Neural-network predictions for materials that may not exist (not first-principles results).

Q: What does ML-r2SCAN give for tetragonal RbAcNb₂O₇ [P4/mmm, #123]?
A: The predicted direct gap E_g,dir with spin-orbit coupling included is 2.3 eV.

Q: What does ML-r2SCAN give for Rb6Na2Mg4Sn5Os [P-1]?
A: The predicted direct gap E_g,dir with spin-orbit coupling included is 0.5 eV.

Task: estimate the ML-HSE06 result for cubic Cs₂HgCaF₆ [Fm3̄m, #225].
Answer: predicted direct gap E_g,dir with spin-orbit coupling included 5.6 eV

Q: What does ML-r2SCAN give for triclinic Mg₈HgCd₃S₁₂ [P1, #1]?
A: The predicted direct gap E_g,dir with spin-orbit coupling included is 2.6 eV.

Task: estimate the ML-HSE06 result for rhombohedral LiLaTe₂ [R3̄m, #166].
Answer: predicted direct gap E_g,dir with spin-orbit coupling included 2.4 eV

Task: estimate the ML-HSE06 result for rhombohedral Ba₄N₂AtF [R3̄m, #166].
Answer: predicted direct gap E_g,dir with spin-orbit coupling included 1.7 eV

Q: What does ML-r2SCAN give for monoclinic In₂Ru₄O₁₁ [P2₁/c, #14]?
A: The predicted direct gap E_g,dir with spin-orbit coupling included is 0.4 eV.

Q: What does ML-HSE06 give for monoclinic NbVIr₂Sb₂ [Pm, #6]?
A: The predicted direct gap E_g,dir with spin-orbit coupling included is 1.3 eV.

Q: What does ML-HSE06 give for orthorhombic KYCdSe₃ [Cmcm, #63]?
A: The predicted direct gap E_g,dir with spin-orbit coupling included is 2.8 eV.

Task: estimate the ML-HSE06 result for orthorhombic K₂TlCl₃ [Immm, #71].
Answer: predicted direct gap E_g,dir with spin-orbit coupling included 4.4 eV

Task: estimate the ML-r²SCAN+rVV10 result for Cs2NaTmI6 [Fm-3m] (remark: 4f levels left out).
Answer: predicted direct gap E_g,dir with spin-orbit coupling included 3.6 eV

Task: estimate the ML-r²SCAN+rVV10 result for trigonal PtSeO [P3m1, #156].
Answer: predicted direct gap E_g,dir with spin-orbit coupling included 1.3 eV

Q: What does ML-HSE06 give for Cs2KH3 [Immm]?
A: The predicted direct gap E_g,dir with spin-orbit coupling included is 3.4 eV.

Q: What does ML-r²SCAN+rVV10 give for cubic potassium hexachlorohafnate [Fm3̄m, #225]?
A: The predicted direct gap E_g,dir with spin-orbit coupling included is 4.4 eV.

Task: estimate the ML-r2SCAN result for orthorhombic Ag₂CsPS₄ [Fmm2, #42].
Answer: predicted direct gap E_g,dir with spin-orbit coupling included 2.3 eV

Task: estimate the ML-HSE06 result for monoclinic NaBeBiS₃ [P2₁/m, #11].
Answer: predicted direct gap E_g,dir with spin-orbit coupling included 2.1 eV